Estimated by a model fitted to DFT

compound & system & functional & result \\
\hline
polar orthorhombic HfO2 & Ba on Hf's site next to Li on Hf's site & estimated HSE06 & complex binding energy, Ba_Hf(0) + Li_Hf(-1) → Ba_Hf–Li_Hf(-1) 2.24 eV \\
4H-SiC & S on the Si site beside P at a Si site & ML-estimated HSE06 & binding energy (positive if they attract) (P_Si(+1) + S_Si(+1) → P_Si–S_Si(+2)) -0.28 eV \\